Surrogate-model predictions

interface between CuAu(101) and BeAl2O4(100) by ML-r²SCAN+rVV10 (remark: this method failed a lab check: a work of adhesion's change between two substrates) → work of separation 1.34 J/m²
SrTl(110)/ZnWO4(110) stack by ML-r²SCAN+rVV10 (remark: this method failed a lab check: work of separation) → work of separation 1.79 J/m²
Cu(111)/WSi2(001) stack by ML-r²SCAN+rVV10 → work of separation 3.42 J/m²
Pb(110)/Ba3P2O8(0001) stack by ML-r²SCAN+rVV10 (remark: this method failed a lab check: work of separation) → work of separation 0.37 J/m²
TaRu(101)/La2GeI2(0001) stack by ML-r²SCAN+rVV10 (remark: this method failed a lab check: work of separation) → work of separation 0.45 J/m²
tetragonal GeO2(101)/BaAl2O4(0001) stack by ML-r²SCAN+rVV10 → work of separation 2.13 J/m²
TiN(100)/Hf3AlN(001) stack by ML-r²SCAN+rVV10 → work of separation 1.93 J/m²
SrS(100)/RbGeI3(100) stack by ML-r²SCAN+rVV10 → work of separation 0.3 J/m²